Estimates from a network trained on simulations for real and hypothetical materials (not first-principles results):

At the ML-r²SCAN+rVV10 with HSE06 band edges level, the TiSi2 (010) [Cmcm]/hexagonal LaSeF (10-12) contact (remark: this method failed a lab check) shows an electron Schottky barrier of 0.1 eV.